Neural-network predictions for real and hypothetical materials (not calculations)

ML-r2SCAN shifted to the HSE06 gap run on Pm2TmFeO6 (C2/c) finished: optical absorption edge at 1 μm⁻¹ (direct transitions only) = 3.90 eV